Estimated by a model fitted to DFT

Calculations on I on O's site next to a vacancy of O in HfO2 (space group Pca21) with ML-predicted HSE06 (remark: shallow levels aren't counted) yield a transition level above valence band (+3/+2) of 3.84 eV.
Calculations on the W-vacancy pair (W_Sc–v_Sc) in cubic scandium oxide (space group Ia-3, cubic) with estimated HSE06 (remark: shallow levels aren't counted) yield a transition level above valence band (-2/-3) of 5.47 eV.
Calculations on Li on Ga's site next to interstitial Ni in wurtzite GaN (space group P63mc) with ML-estimated HSE06 (remark: shallow levels aren't counted) yield a transition level above valence band (-1/-2) of 3.18 eV.
With ML-predicted HSE06, we obtain for the Be-In pair (Be_C–In_C) in carbon (C) (space group Fd-3m, cubic) (remark: shallow levels aren't counted) a transition level above valence band (-1/-2) of 5.01 eV.
With ML-estimated HSE06, we obtain for the N-Y pair (N_B–Y_B) in hexagonal boron nitride (remark: shallow levels aren't counted) a transition level above valence band (-1/-2) of 5.34 eV.
Calculations on the Be-Si pair (Be_Zr–Si_O) in monoclinic zirconia with estimated HSE06 (remark: shallow levels aren't counted) yield a transition level above valence band (+4/+2) of 2.51 eV.
With surrogate HSE06, we obtain for the La-Be pair (La_Hf–Be_i) in HZO (HfZrO4) (space group Pc, monoclinic) (compositionally ordered alloy) (remark: shallow levels aren't counted) a transition level above valence band (-1/-3) of 5.35 eV.
Calculations on the Ge-Mn pair (Ge_Al–Mn_i) in wurtzite aluminum nitride (space group P63mc, hexagonal) with surrogate HSE06 (remark: shallow levels aren't counted) yield a transition level above valence band (+2/+1) of 2.59 eV.
Calculations on the W-Y pair (W_Si–Y_Si) in disilicon dinitride oxide (Si2N2O) (space group Cmc21, orthorhombic) with ML-predicted HSE06 (remark: shallow levels aren't counted) yield a transition level above valence band (0/-1) of 3.66 eV.
With ML-HSE06, we obtain for the Zn-Li pair (Zn_Al–Li_i) in alpha-alumina (remark: shallow levels aren't counted) a transition level above valence band (+2/+1) of 0.22 eV.
Calculations on the As-H pair (As_La–H_i) in hexagonal lanthanum oxide (space group P-3m1, trigonal) with ML-predicted HSE06 (remark: shallow levels aren't counted) yield a transition level above valence band (-3/-5) of 4.76 eV.
Calculations on Au on Si's site next to interstitial Cl in diamond cubic Si (space group Fd-3m) with ML-estimated HSE06 (remark: shallow levels aren't counted) yield a transition level above valence band (+2/+1) of 0.01 eV.